Estimates, from a fitted model

A: CdNi₂GeS₄ has an ML-estimated band gap of 1.13 electron volts. A: AgInKS₃ has an ML-estimated band gap of 1.87 electron volts. A: Ba8Zr2Se13 has an ML-estimated band gap of 1.50 electron volts. A: Gd3.7Sc0.3S6 has an ML-estimated band gap of 1.95 electron volts. A: Na₂IrBr₆ has an ML-estimated band gap of 1.79 electron volts. A: SbH₄I₀.₈N₀.₂Cl₆ has an ML-estimated band gap of 2.49 electron volts. A: CsFe₇H₂O₁₂ has an ML-estimated band gap of 1.93 electron volts. A: CF0.03Cl0.97 has an ML-estimated band gap of 3.55 electron volts. A: GaBiSe₃ has an ML-estimated band gap of 1.88 electron volts. A: BaLa₄Se₇ (Pc) has an ML-estimated band gap of 2.05 electron volts. A: BeSb₄S₇ has an ML-estimated band gap of 1.75 electron volts. A: Cs3Sb1.84Bi0.16Cl9 has an ML-estimated band gap of 2.86 electron volts. A: LiMgV₀.₂₄P₀.₇₆O₄ has an ML-estimated band gap of 3.74 electron volts. A: CaCuSF (P4/nmm) has an ML-estimated band gap of 3.18 electron volts. A: Mg(SbF₆)₂ has an ML-estimated band gap of 6.82 electron volts. A: V₂Pb₃CaSe₆O₂₁ has an ML-estimated band gap of 3.14 electron volts.